This document contains no calculations or measurements, only machine-learned estimates of what each named method would give. Some random noise has been added.

Within the surrogate HSE06 approximation, the incremental binding energy (separate cluster and interstitial minus the combined complex, all neutral) for ruthenium at an interstitial site trapped by a vacancy decorated with one In on adjacent substitutional sites in diamond-cubic germanium (Fd-3m, #227) takes the value 2.6 eV.
For Na on a lattice site paired with vanadium on a lattice site in diamond cubic Si, the surrogate HSE06 binding energy of the complex (neutral defects, energy released on pairing) is 3.0 eV.
Next is an interstitial ruthenium atom next to a substitutional hydrogen atom (Ruᵢ–H_Ge) in diamond-cubic germanium (Fd3̄m), where surrogate HSE06 puts the binding energy (positive if they attract) (between neutral defects) at 2.35 eV.
For the neutral-interstitial binding energy for the vacancy-dopant cluster Zn4V in diamond cubic Si (Fd-3m) with an interstitial carbon atom attached, the surrogate HSE06 value is about 3.8 eV.
We consider a Sc–P defect pair (Sc_Si–P_Si) in zinc-blende SiGe (ordered alloy structure), for which the surrogate HSE06 binding energy (positive if they attract) (between neutral defects) is 1.8 eV.
The surrogate HSE06 number for the binding energy (positive if they attract) (between neutral defects) of the H–Nb complex (HGe–NbGe) in α-Ge is about 2.23 eV.
Note that the surrogate HSE06 pairing energy (energy cost of separating the pair) for neutral pair from neutral constituents for the $\mathrm{N_{i}}$–$\mathrm{Mn_{Si}}$ pair in zinc-blende GeSi (F$\bar{4}$3m, an ordered alloy) is about 2.2 eV.
Next is the W interstitial next to substitutional Ni (W_i–Ni_Si) in Si, where surrogate HSE06 puts the binding energy E_b (neutral pair from neutral constituents, isolated defects minus complex) at 2.4 eV.
The binding energy Eb for neutral defects (positive = bound) for the complex formed by an interstitial Na atom and Sc substituting for Ge in zinc-blende Si0.5Ge0.5 (modeled as an ordered alloy), according to surrogate HSE06, is 2.04 eV.
In the case of B on Ge's site next to H on Si's site in zinc-blende SiGe (F-43m, an ordered alloy), the complex binding energy (> 0 is attractive) for neutral pair from neutral constituents from surrogate HSE06 is about 0.5 eV.
Surrogate HSE06 | Re on Si's site next to interstitial Ti in diamond cubic Si (Fd-3m) | binding energy E$_{b}$ (positive means attraction) for neutral defects | 2.00 eV
In surrogate HSE06, the binding energy (positive if they attract) (between neutral defects) associated with a Se–Ta defect pair (Se_Ge–Ta_Ge) in diamond-cubic Ge (Fd-3m, No. 227) is 1.6 eV.
Note on the carbon interstitial bound to a complex of one vacancy and two Zn on adjoining lattice sites in Ge: interstitial trapping energy (energy before capture minus energy after, neutral charge states throughout) with surrogate HSE06 is about 4.3 eV.
For the Cu–Zn complex (Cu_Si–Zn_i) in silicon-I, the binding energy for neutral defects (positive = bound) at the surrogate HSE06 level of theory is 1.89 eV.
The surrogate HSE06 prediction for the interstitial detachment energy (cost of moving the added interstitial far from the cluster, all species neutral) of the defect in silicon made by adding the hydrogen interstitial to a single Bi2V defect is 2.3 eV.
In the surrogate HSE06 description of Cr at an interstitial site paired with Ta at an interstitial site (Cr_i–Ta_i) in diamond cubic Si, the pairing energy (neutral pair from neutral constituents, > 0 is attractive) is about 0.53 eV.
For the defect in Ge made by adding vanadium at an interstitial site to a vacant site bordered by four N in substitutional positions (remark: all defects neutral), the stepwise interstitial binding energy expected from surrogate HSE06 is 2.3 eV.
